Estimates, from a fitted model

# ML-estimated volume per atom [Å³]; ML-estimated linear thermal expansion coefficient [10⁻⁶/K]; ML-estimated heat of formation [eV/atom]; ML-estimated characteristic Debye temperature [K]
Al4RuTm is 17.16 11.4 -0.57 406
Cl18CoTa6Tl2 is 23.5 20.3 -1.4 173
N2O3Pr4 (C2/c) is 16.87 9.8 -2.8 327
Ba6LiN6PRb2 is 25.5 20.7 -0.70 184
MgNi4Sm is 14.66 13.2 -0.35 345
AgN2V is 12.08 8.2 -0.34 384
BrCaClH4O5 is 12.78 31.6 -1.0 277
Ta6Tl2VBr18 is 27.3 22.5 -1.0 136